ML-DFT-r2SCAN predicts that the (211) surface of Hg4CN4 (P-1) (from the bulk band edges) has a valence band maximum below the vacuum level of 5.41 eV.

ML-DFT-r2SCAN predicts that the (10-11) surface of sodium peroxide (P63/mmc) (from the bulk band edges) has a valence band maximum below the vacuum level of 2.63 eV.

ML-DFT-r2SCAN gives the (0 0 1) surface of YSb2O4Br (P4/mmm) (from the bulk band edges) a valence band maximum below the vacuum level of 6.50 eV.

ML-DFT-HSE06 predicts that the (0 0 1) surface of ferrous sulfide (P4/nmm) (from the bulk band edges) has a valence band maximum below the vacuum level of 5.74 eV.

ML-DFT-HSE06 gives the (1 1 0) surface of NiMg2CaF8 (Cmmm) (from the bulk band edges) a valence band maximum below the vacuum level of 9.06 eV.

ML-DFT-r2SCAN gives the (0 1 0) surface of Ga2OF4 (P21/c) (from the bulk band edges) a valence band maximum below the vacuum level of 9.63 eV.

ML-DFT-HSE06 gives the (211) surface of CsOH (I4/m) (from the bulk band edges) a valence band maximum below the vacuum level of 4.79 eV.

ML-DFT-HSE06 predicts that the (001) surface of Ag4CuI5 (P-1) (from the bulk band edges) has a valence band maximum below the vacuum level of 6.12 eV.